Output of a DFT surrogate for materials that may not exist (not simulated directly):

When the (011) surface of Ba2In4Si6NiIr9 (space group Amm2) is calculated with ML-RPBE, the ΔE_H (RPBE) is -0.65 eV.
We ran an ML model of the study of adsorption in HSE06+D4 (starting from r²SCAN's structures) on C$_{25}$H$_{35}$NO$_{4}$ (001) (space group P1, triclinic) and found that its ΔE$_{ads}$(OH) at the HSE06-D4 level is 1.44 eV.
When TaNbV$_{2}$Ag$_{12}$Se$_{16}$ (112) (space group I-42m, tetragonal) is calculated with an ML model of the study of adsorption in HSE06+D4 (starting from r²SCAN+rVV10's structures), the S adsorption energy (HSE06+D4) is 0.02 eV.
We ran an ML model of the study of adsorption in HSE06+D4 (starting from r²SCAN+rVV10's structures) on Na$_{3}$In$_{4}$Te$_{15}$Pd$_{6}$ (0001) (space group P-3m1, trigonal) and found that its O adsorption energy (HSE06+D4) is 1.89 eV.